Compound; Symmetry; Method; Spin-orbit-induced spin splitting in the valence band [meV]
K₂CoAs₄O₁₂; Cc, monoclinic; ML-r2SCAN + SOC; 0.1
Sr₃LaYHf₅Mg₄O₂₀; P1̄, triclinic; ML-r2SCAN + SOC; 0.0
Rb2Na5La7O14; Ama2; ML-r2SCAN + SOC; 0.4
MgPtTeO₆; P4₂nm, tetragonal; ML-r2SCAN + SOC; 37.6
Ge₂₄H₂₈N₂; P1̄, triclinic; ML-r2SCAN + SOC; 0.0
C₁₇H₁₈O₂; P2₁, monoclinic; ML-r2SCAN + SOC; 0.0
LuIn₂₃Al₈P₃₂ (lutetium indium aluminum phosphide); P4̄2m, tetragonal; ML-r2SCAN + SOC; 0.0
Na₂Zn₃F₈ (sodium zinc fluoride); C2/m, monoclinic; ML-r2SCAN + SOC; 0.0
Na₂SrPbO₄ (sodium strontium lead oxide); I4̄2m, tetragonal; ML-r2SCAN + SOC; 2.5
Cs₃YAc₂S₆ (cesium yttrium actinium sulfide); C2/c, monoclinic; ML-r2SCAN + SOC; 0.0
Se₃H₂O₄; P4₁2₁2, tetragonal; ML-r2SCAN + SOC; 2.3
Si₁₀H₁₀Br₂WN₂; Pnnm, orthorhombic; ML-r2SCAN + SOC; 0.0
Rb2RuNOF5; I4mm; ML-r2SCAN + SOC; 0.1
Ra₃Bi₂Se₆ (radium bismuth selenide); C2/m, monoclinic; ML-r2SCAN + SOC; 0.0
Cs4Ga2S5; P-1; ML-r2SCAN + SOC; 0.0
HfTa(VO₄)₃; R3c, rhombohedral; ML-r2SCAN + SOC; 0.0
TlSb₂S₄; P1̄, triclinic; ML-r2SCAN + SOC; 0.0
LiScGaAs₅O₁₅; Cc, monoclinic; ML-r2SCAN + SOC; 0.0
Cd₂AlTaO₆ (cadmium aluminum tantalum oxide); P1̄, triclinic; ML-r2SCAN + SOC; 0.0
Ca₂B₄Se₁₃; Pnma, orthorhombic; ML-r2SCAN + SOC; 0.0
Al4Cu2As4Se4S7; P1; ML-r2SCAN + SOC; 4.6
Na₆CaI₈ (sodium calcium iodide); Fm3̄m, cubic; ML-r2SCAN + SOC; 0.0
La₃InSe₆ (lanthanum indium selenide); Cmc2₁, orthorhombic; ML-r2SCAN + SOC; 0.1
ZrSe₃ (zirconium triselenide); Cmcm, orthorhombic; ML-r2SCAN + SOC; 0.0